Within ML-r2SCAN, orthorhombic Ni<sub>2</sub>Rh [Immm, No. 71] is found to have a largest principal plasma frequency of 6.47 eV.

HfPtAu [C2/m] was studied in ML-r2SCAN, where its largest principal plasma frequency equals 4.99 eV.

hexagonal CaAu<sub>6</sub>In<sub>4</sub> [P-6, No. 174] was studied in ML-r2SCAN, where its largest principal plasma frequency equals 5.74 eV.

Within ML-r2SCAN, orthorhombic Mg<sub>3</sub>Cu<sub>2</sub>Ni<sub>9</sub>Pt<sub>6</sub> [Pmmm, No. 47] is found to have a largest principal plasma frequency of 4.73 eV.

Within ML-r2SCAN, tetragonal MnLi<sub>5</sub>Sn [P4/mmm, No. 123] is found to have a largest principal plasma frequency of 3.63 eV.

ScHf4Se8 [R-3m] was studied in ML-r2SCAN, where its largest principal plasma frequency equals 4.04 eV.

Within ML-r2SCAN, tetragonal NdCuAl<sub>3</sub> [I4mm, No. 107] is found to have a largest principal plasma frequency of 4.69 eV.

Within ML-r2SCAN, trigonal WSc<sub>3</sub>As<sub>4</sub> [P3m1, No. 156] is found to have a largest principal plasma frequency of 2.62 eV.

Within ML-r2SCAN, tetragonal Ta<sub>3</sub>Ti<sub>5</sub>SiN<sub>6</sub> [P4<sub>2</sub>/mnm, No. 136] is found to have a largest principal plasma frequency of 5.08 eV.

rhombohedral Zn<sub>6</sub>Pd<sub>2</sub>PtAu<sub>2</sub> [R32, No. 155] was studied in ML-r2SCAN, where its largest principal plasma frequency equals 6.67 eV.

monoclinic Ba<sub>3</sub>Au<sub>2</sub>Ge<sub>2</sub> [C2/m, No. 12] was studied in ML-r2SCAN, where its largest principal plasma frequency equals 3.15 eV.

orthorhombic O<sub>3</sub>Mo<sub>5</sub> [Immm, No. 71] was studied in ML-r2SCAN, where its largest principal plasma frequency equals 5.15 eV.

Within ML-r2SCAN, hexagonal ScZn<sub>6</sub>Sb<sub>4</sub> [P-6m2, No. 187] is found to have a largest principal plasma frequency of 3.39 eV.

tetragonal SrYRu<sub>2</sub>Si<sub>2</sub> [P4mm, No. 99] was studied in ML-r2SCAN, where its largest principal plasma frequency equals 2.95 eV.

orthorhombic V<sub>11</sub>Fe [Immm, No. 71] was studied in ML-r2SCAN, where its largest principal plasma frequency equals 6.10 eV.

Within ML-r2SCAN, orthorhombic Sr<sub>2</sub>Cu<sub>2</sub>Sn<sub>3</sub>Pt<sub>3</sub> [Cmc2<sub>1</sub>, No. 36] is found to have a largest principal plasma frequency of 4.48 eV.